Approximate values: calculated results with some random noise added.

The approximate HSE06 + SOC number for the electron barrier from the first layer into the second of the interface of MgTe<sub>0.5625</sub>S<sub>0.4375</sub> with Al<sub>0.9375</sub>In<sub>0.0625</sub>Sb (substrate: GaSb(110)) (remark: this method failed a lab check: barrier for electrons) is about 0.1 eV.
System: the a-ZrO<sub>2</sub>–crystalline Nb<sub>3</sub>HfN<sub>4</sub> interface, with 7 interfacial O atoms per nm² (remark: a learned potential made the glass; doubtful); functional: approximate r2SCAN with HSE06 band edges; hole barrier: about 2.3 eV.
[approximate r2SCAN] The segregation energy (from the interior of In0.5Ga0.5P) for O incorporated on As or P sites at the In<sub>0.5</sub>Ga<sub>0.5</sub>P/GaAs(001) heterojunction interface (at a coverage of 0.78 × 10¹⁴ atoms cm⁻²) is about -0.06 eV.
We report the approximate HSE06 segregation energy (from the interior of Ge) for magnesium replacing germanium or silicon at the interface between the Ge layer and the Si<sub>0.25</sub>Ge<sub>0.75</sub>(001) substrate (at a coverage of 1.59 × 10¹⁴ atoms cm⁻²) (remark: the alloy is an ordered stand-in) as about -0.05 eV.
With exchange and correlation described by approximate r2SCAN, the migration barrier (in all three dimensions) for migration of the Al<sub>Y</sub>–V<sub>Y</sub> pair in bixbyite Y<sub>2</sub>O<sub>3</sub> (q=-3) is 1.76 eV.
For a system consisting of migration of the Zr<sub>Au</sub>–V<sub>Au</sub> pair in Au, the approximate r2SCAN solute-vacancy binding energy (positive if they attract) is about 0.2 eV.
Entry for the complex formed by Hf incorporated on the Y sublattice and Si incorporated on the Y sublattice in cubic Y<sub>2</sub>O<sub>3</sub> (Ia-3, cubic): approximate PBE0 transition level above valence band (+3/+2) = about 0.52 eV.
